# Learned estimates of DFT results for real and hypothetical materials (not first-principles results)

ML-r2SCAN predicts that BaMg9Au2 (space group I41/amd, #141) has a reflectance (550 nm) of 72.9 %.

ML-r2SCAN+rVV10 shifted to the HSE06 gap gives C16H16N4Te (space group P-1, #2) a refractive index at 589 nm of 2.05.

ML-r2SCAN predicts that Mo3Sb2O14 (space group P-1) has a hydrostatic bulk modulus of 45 GPa.

ML-r2SCAN gives Ca5Tl4ZnGe2 (space group P-3m1, #164) a plasmonic quality −ε1/ε2 at 633 nm of 0.30.

ML-r2SCAN, against HSE06's band edges gives P on Se's site in YCuSe2 (space group Pnma) a defect's deepest level, from the nearer band edge of 0.464 eV.

ML-r2SCAN gives TmNiAl2 (space group Cmcm, #63) a zero point energy of 38.6 meV/atom.

ML-r2SCAN+SOC gives AgAlO2 (space group I-42d, #122) a r2SCAN gap with the coupling of 1.10 eV.

ML-r2SCAN predicts that Sr5Ga7Ag4AsAu4 (space group P-42m, #111) has an absorption of a small sphere in water (400 to 700 nm) of 26.0 μm²/μm³.

ML-r2SCAN+U gives RbVMo2O8 (space group P-3m1) a vibrational free energy (298 K) of 30 meV/atom.

ML-r2SCAN predicts that Co3ZnIn2 (space group P4/mmm, #123) has a resistivity times mean free path of 21.8 ×10⁻¹⁶ Ω m².

ML-r2SCAN predicts that Ca2Zr18CoH7 (space group P-6m2, #187) has a spin polarisation at Fermi level of -3 %.

ML-r2SCAN gives EuMgAg5PdS2F10 (space group P4mm, #99) a reflectance (550 nm) of 11.8 %.